# Output of a DFT surrogate (not calculations)

When CuSe2 on CdS(10-10) is calculated with ML-r2SCAN meta-GGA, the interface energy E_int is 0.40 J m⁻².

We ran ML-r2SCAN meta-GGA on the Zr2Si/GaN(10-10) contact and found that its interface energy E_int is 0.06 J m⁻².

When the WN/α-Ga2O3(11-20) contact is calculated with ML-r2SCAN meta-GGA, the interface energy E_int is -2.08 J m⁻².

We ran ML-r2SCAN meta-GGA on the V3Ge/ZnO(0001) contact and found that its interface energy E_int is -0.92 J m⁻².

When the ErBi/diamond(100) contact is calculated with ML-r2SCAN meta-GGA, the interface energy E_int is 4.24 J m⁻².

When the TiGa3/CdSe(000-1) contact is calculated with ML-r2SCAN meta-GGA, the interface energy E_int is 0.69 J m⁻².

We ran ML-r2SCAN meta-GGA on Pt2Si on AlP(001) and found that its interface energy E_int is 0.71 J m⁻².

When TaPt2 on AlAs(001) is calculated with ML-r2SCAN meta-GGA, the interface energy E_int is 0.90 J m⁻².

When Ti5Si3 on AlP(001) is calculated with ML-r2SCAN meta-GGA, the interface energy E_int is 0.71 J m⁻².

When FeCo2Al on InP(001) is calculated with ML-r2SCAN meta-GGA, the interface energy E_int is 1.43 J m⁻².

When the PtSb/N-terminated diamond(110) contact is calculated with ML-r2SCAN meta-GGA, the interface energy E_int is 5.07 J m⁻².

When Fe3Si on c-BN(110) is calculated with ML-r2SCAN meta-GGA, the interface energy E_int is 4.45 J m⁻².

When the ScPt/ZnSe(110) contact is calculated with ML-r2SCAN meta-GGA, the interface energy E_int is -0.14 J m⁻².

We ran ML-r2SCAN meta-GGA on the Sc5Si3/InGaP2(001) contact and found that its interface energy E_int is -0.78 J m⁻².

When the ScAs/N-terminated diamond(100) contact is calculated with ML-r2SCAN meta-GGA, the interface energy E_int is 2.38 J m⁻².

When the NbGe2/GaP(100) contact is calculated with ML-r2SCAN meta-GGA, the interface energy E_int is 1.16 J m⁻².

We ran ML-r2SCAN meta-GGA on RhIn on InP(001) and found that its interface energy E_int is 0.71 J m⁻².

When the V/SiGe(110) contact is calculated with ML-r2SCAN meta-GGA, the interface energy E_int is 0.22 J m⁻².

We ran ML-r2SCAN meta-GGA on PtGa2 on Si(111), with segregated Li and found that its interface energy E_int is 0.34 J m⁻².

We ran ML-r2SCAN meta-GGA on HfIr3 on InGaAs2(110) and found that its interface energy E_int is 0.85 J m⁻².

When the Ca5Au2/4H-SiC(000-1) contact is calculated with ML-r2SCAN meta-GGA, the interface energy E_int is 1.40 J m⁻².

We ran ML-r2SCAN meta-GGA on the Pd3P/AlN(0001) contact and found that its interface energy E_int is 1.89 J m⁻².

We ran ML-r2SCAN meta-GGA on the Rh2Si/GaAs(110) contact and found that its interface energy E_int is 0.94 J m⁻².

When the ZrPt3/O-terminated diamond(110) contact is calculated with ML-r2SCAN meta-GGA, the interface energy E_int is 0.90 J m⁻².

When YB2 on InP(001) is calculated with ML-r2SCAN meta-GGA, the interface energy E_int is 0.02 J m⁻².

When ZrGa2 on Ga2AsP(001) is calculated with ML-r2SCAN meta-GGA, the interface energy E_int is 0.70 J m⁻².

When TiOs on H-terminated diamond(111) is calculated with ML-r2SCAN meta-GGA, the interface energy E_int is 1.78 J m⁻².

We ran ML-r2SCAN meta-GGA on the CrSi/ZnO(10-10) contact and found that its interface energy E_int is 1.47 J m⁻².

We ran ML-r2SCAN meta-GGA on the NbB/ZnO(10-10) contact and found that its interface energy E_int is 1.21 J m⁻².

When the TiGa3/ZnSe(110) contact is calculated with ML-r2SCAN meta-GGA, the interface energy E_int is 0.96 J m⁻².

When TaPd3 on Si(110), with segregated Sb is calculated with ML-r2SCAN meta-GGA, the interface energy E_int is 0.32 J m⁻².

We ran ML-r2SCAN meta-GGA on Au2Pb on SiGe(110) and found that its interface energy E_int is 0.51 J m⁻².